Within ML-HSEsol, Mn<sub>4</sub>Sb<sub>4</sub>Si (space group No. 82) is found to have a predicted VBM–CBM gap of 0.03 eV.